Surrogate-model predictions

We ran estimated r²SCAN+rVV10 on Fd-3m YPt2(110) on Pna21 CdP2(110) (remark: this method failed a lab check: work of separation) and found that its work of separation is 1.8 J/m².
When Fm-3m NaF(100) on Pna21 MgSiN2(010) is calculated with estimated r²SCAN+rVV10, the work of separation is 0.6 J/m².
We ran estimated r²SCAN+rVV10 on Fm-3m InTe(111) on Cmc21 Bi2SiO5(100) (remark: this method failed a lab check: work of separation) and found that its work of separation is 0.9 J/m².
When Ibam Ti6Ge5(010) on P4/nmm BiOI(001) is calculated with estimated r²SCAN+rVV10 (remark: this method failed a lab check: work of separation), the work of separation is 0.5 J/m².
We ran estimated r²SCAN+rVV10 on P63/mmc Tc(10-11) on I-4 ZnGa2Se4(001) (remark: this method failed a lab check: work of separation) and found that its work of separation is 2.9 J/m².
We ran estimated r²SCAN+rVV10 on Ni(001) on CaCO3(10−14) (remark: this method failed a lab check: a work of adhesion's change between two substrates) and found that its work of separation is 0.9 J/m².
When Fe(110) covered by Al(110) is calculated with estimated r²SCAN+rVV10, the work of separation is 3.6 J/m².
We ran estimated r²SCAN+rVV10 on Ni(111) on α-cristobalite-type SiO2(111) (remark: this method failed a lab check: a work of adhesion's change between two substrates) and found that its work of separation is 1 J/m².
We ran estimated r²SCAN+rVV10 on TiO2(101) [P4_2/mnm] covered by Ho(0001) (remark: this method failed a lab check: work of separation) and found that its work of separation is 3 J/m².
When I4/mcm Hf2Ge(101) on P6/mmm HfB2(11-20) is calculated with estimated r²SCAN+rVV10, the work of separation is 3.8 J/m².
When In(101) on CoO-terminated PtCoO2(01−11) is calculated with estimated r²SCAN+rVV10 (remark: this method has passed no lab check, and failed one on pairs that react), the work of separation is 2 J/m².
When TaON(111) covered by Pt(100) is calculated with estimated r²SCAN+rVV10 (remark: this method failed a lab check: work of separation), the work of separation is 2.1 J/m².
We ran estimated r²SCAN+rVV10 on RbH(110) covered by Sr2SnS4(100) and found that its work of separation is 0.6 J/m².
We ran estimated r²SCAN+rVV10 on Ge(100) covered by Ag3AsS3(11-20) and found that its work of separation is 1.1 J/m².
When TiW(111) [bcc (111)] covered by MnAs(10-10) is calculated with estimated r²SCAN+rVV10, the work of separation is 3.5 J/m².
When Cu3NbSe4(100) covered by FePd(001) is calculated with estimated r²SCAN+rVV10 (remark: this method failed a lab check: work of separation), the work of separation is 2.1 J/m².
When Fm-3m BaTe(100) on P63mc GaN(10-10) is calculated with estimated r²SCAN+rVV10, the work of separation is 1.4 J/m².
We ran estimated r²SCAN+rVV10 on TaIr3(100) covered by ZrSi(001) and found that its work of separation is 4.9 J/m².
We ran estimated r²SCAN+rVV10 on tetragonal ZrO2(100) covered by CaPtO3(010) and found that its work of separation is 1.4 J/m².
When ThTe(111) covered by LaPt2(111) is calculated with estimated r²SCAN+rVV10, the work of separation is 3.3 J/m².
When Ni3S2(10-11) covered by WN(0001) is calculated with estimated r²SCAN+rVV10, the work of separation is 3.5 J/m².
We ran estimated r²SCAN+rVV10 on YCuS2(100) covered by KCuO2(110) and found that its work of separation is 0.9 J/m².
We ran estimated r²SCAN+rVV10 on Ac(111) covered by Ni3Sn4(100) and found that its work of separation is 2.7 J/m².
When Fm-3m Co2FeAl(110) on Pnma PrScO3(100) is calculated with estimated r²SCAN+rVV10 (remark: this method failed a lab check: work of separation), the work of separation is 1.8 J/m².